Hf1 Mo1 O6 Sn1 (Pmmm) by ML-r2SCAN+U → Curie Weiss temperature 10 K